Estimates, from a fitted model

Worth remembering: K0.9Ag0.1SbS2O8 has an ML-estimated bandgap of 3.26 electron volts.
Just to confirm, the room-temperature ML-estimated forbidden gap of Zn<sub>0.91</sub>Ga<sub>2</sub>Mn<sub>0.09</sub>Se<sub>4</sub> is 2.1 eV.